Surrogate-model predictions (not simulated directly):

With ML-r2SCAN with hybrid band edges, we obtain for Lu0.6Si0.4O1.7/ML WSe2 (remark: a learned potential made the glass; this method failed a lab check) an electron barrier of 2.1 eV.
Calculations on Zn0.8Ta0.2O1.3/ML WSe2 with ML-r2SCAN with hybrid band edges (remark: a learned potential made the glass; this method failed a lab check) yield an electron barrier of 0.4 eV.
With ML-r2SCAN with hybrid band edges, we obtain for Al0.8La0.2O1.5/ML MoTe2 (remark: a learned potential made the glass; this method failed a lab check) an electron barrier of 2.1 eV.
With ML-r2SCAN with hybrid band edges, we obtain for amorphous Er0.7Zr0.3O1.65 on GaN (remark: a learned potential made the glass; this method failed a lab check; 4f levels left out) an electron barrier of 1.5 eV.
With ML-r2SCAN with hybrid band edges, we obtain for Ti0.7Ta0.3O2.15/SiGe3 (remark: a learned potential made the glass; this method failed a lab check) an electron barrier of 0.9 eV.
Calculations on LaAsO4/GaN with ML-r2SCAN with hybrid band edges (remark: a learned potential made the glass; this method failed a lab check) yield an electron barrier of 1.9 eV.
With ML-r2SCAN with hybrid band edges, we obtain for Zr0.9Si0.1O1.22N0.52/GaN (remark: a learned potential made the glass; this method failed a lab check) an electron barrier of 0.8 eV.
With ML-r2SCAN with hybrid band edges, we obtain for Ta0.6Dy0.4O2.1/4H-SiC (remark: a learned potential made the glass; this method failed a lab check; 4f levels left out) an electron barrier of 0.3 eV.
Calculations on Pr0.6Be0.4O1.3/GaN with ML-r2SCAN with hybrid band edges (remark: a learned potential made the glass; this method failed a lab check; 4f levels left out) yield an electron barrier of 1.7 eV.
With ML-r2SCAN with hybrid band edges, we obtain for amorphous Ga0.9Sc0.1O0.91N0.39 on GaN (remark: a learned potential made the glass; this method failed a lab check) an electron barrier of 0.2 eV.
Calculations on Er2Ti2O7/4H-SiC with ML-r2SCAN with hybrid band edges (remark: a learned potential made the glass; this method failed a lab check; 4f levels left out) yield an electron barrier of -0.2 eV.
With ML-r2SCAN with hybrid band edges, we obtain for amorphous Al0.9Y0.1O1.5 on monolayer WSe2 (remark: a learned potential made the glass; this method failed a lab check) an electron barrier of 1.5 eV.